These calculated values have been blurred a little, so none is exact

α-Al2O3 [R-3c], Y on Al's site next to interstitial O by approximate DFT-HSE06 → E_b ((Y_Al-O_i)^{••} from Y_Al^{•} + O_i^{•}, isolated defects minus complex) -0.14 eV
ferroelectric orthorhombic hafnium dioxide, substitutional Sr impurity at the Hf site next to a substitutional Al impurity at the Hf site by approximate DFT-HSE06 (remark: the host may rearrange around Al_Hf–Sr_Hf(0)) → E_b ((Al_Hf-Sr_Hf)^{×} from Al_Hf^{×} + Sr_Hf^{×}, isolated defects minus complex) 1 eV
diamond cubic elemental silicon [Fd-3m], Sn substitutional next to a Pt substitutional by approximate DFT-HSE06 → E_b (Fermi energy at the conduction band edge, isolated defects minus complex) 0.13 eV
β-gallia, substitutional Li impurity at the Ga site next to a substitutional Cl impurity at the O site by approximate DFT-HSE06 (remark: the host may rearrange around Cl_O–Li_Ga(+2)) → E_b (Fermi level at the host's own trapped hole's level, isolated defects minus complex) 0.67 eV